Machine-learning estimates, not calculations

Q: What does estimated HSE06 give for Clᵢ-Hᵢ in diamond-cubic Ge (#227)?
A: The association energy (energy cost of separating the pair) for neutral pair from neutral constituents is 1.8 eV.

Q: What does ML-estimated HSE06 give for V_O-Cuᵢ in α-Al₂O₃ (#167) (remark: shallow levels aren't counted)?
A: The transition level ε(+3/+2) measured from the VBM is 2.77 eV.

Task: estimate the ML-HSE06 result for Se_Si-Beᵢ in 3C-CSi (#216).
Answer: association energy (energy cost of separating the pair) for Se_Si⁺¹ + Beᵢ⁰ -> (Se_Si–Beᵢ)⁺¹ 0.78 eV

Task: estimate the estimated r2SCAN result for Co interstitial migration in rhombohedral AlLaO₃ (#167) (charge state +1).
Answer: migration barrier 2.23 eV